Calculated results with some random noise added

cubic Y2O3 (space group Ia-3), complex of N at a site normally held by O and one Al atom in place of a host Y atom at nearest-neighbour separation by approximate HSE06 → +3/+2 level relative to the VBM 2.06 eV
HfZrO4 (space group Pc), complex of substitutional W on the Hf sublattice and a missing Zr atom, an ordered alloy by approximate HSE06 (remark: v_Zr(0) can rearrange into a lower defect; the host may rearrange around v_Zr(0); v_Zr can rearrange into a lower defect; a level of W_Hf–v_Zr may be missing) → binding energy for all-neutral constituents 4 eV
ZnTe (space group F-43m), cadmium hopping via vacancies, zinc-blende, on Zn's site, paired with a vacancy of Zn, charge -2 by approximate r2SCAN → migration barrier (in all three dimensions) 1.63 eV
wurtzite GaN (space group P63mc), substitutional P on the N sublattice beside Mn in place of one Ga atom by approximate HSE06 → +1/0 thermodynamic level (from VBM) 0.79 eV
monoclinic HfO2, W replacing a Hf atom beside C replacing an O atom by approximate HSE06 (remark: the host may rearrange around C_O–W_Hf(+4); C_O–W_Hf can rearrange into a lower defect) → energy gain upon C_O(+3) + W_Hf(+1) → C_O–W_Hf(+4) 0.59 eV
bixbyite In2O3, single O vacancy with one Sn atom in place of a host In atom as its nearest neighbour by approximate HSE06 → complex binding energy for total charge +3 -1.33 eV
TiO2 (space group P42/mnm), Cu migration by the interstitial mechanism, rutile, charge +2, unpaired electrons: 1 by approximate HSE06 → migration barrier (along [0 0 1]) 0.41 eV
2H-WSe2, extra H atom between lattice sites with a vacancy left by a missing W atom as its nearest neighbour by approximate HSE06 → energy of the 0/-1 transition below the conduction band bottom 1.86 eV
2H-WS2, O_S substitution beside substitutional N on the S sublattice by approximate HSE06 (remark: N_S–O_S(0) has its parts in two layers) → binding energy of the neutral pair 0.04 eV
wurtzite BeO, diffusing Ag interstitials, q = 0, unpaired electrons: 1 by approximate r2SCAN → hopping barrier for long-range diffusion (within the (0 0 1) plane) 1.73 eV
zinc-blende GaSb, Be_Ga-V_Ga pair by approximate HSE06 → charge-conserving binding energy for Be_Ga(-1) + v_Ga(-2) → Be_Ga–v_Ga(-3) -0.52 eV
zincite (ZnO), one Al atom in place of a host Zn atom in the first coordination shell of F occupying one O site by approximate HSE06 → complex binding energy, Al_Zn(+1) + F_O(+1) → Al_Zn–F_O(+2) -0.33 eV
hexagonal La2O3 (space group P-3m1), nearest-neighbour configuration of a vacant O site and a single Zr atom replacing La by approximate HSE06 → +3/+2 level relative to the VBM 3.88 eV
Al2O3 (space group C2/m), Ga_Al bound to a nearest-neighbour Al vacancy carrying total charge -3, θ-phase by approximate r2SCAN → migration barrier (along [0 1 0]) 2.49 eV
diamond (C), substitutional B on the C site next to the O_C substitutional defect by approximate HSE06 → equilibrium binding energy at mid-gap 2.18 eV
zinc-blende SiGe (space group F-43m), Sb at a site normally held by Si with a single Si vacancy as its nearest neighbour, an ordered alloy by approximate HSE06 (remark: Sb_Si–v_Si(-1) can rearrange into a lower defect; Sb_Si–v_Si can rearrange into a lower defect) → binding energy for Sb_Si(+1) + v_Si(-2) → Sb_Si–v_Si(-1) 0.75 eV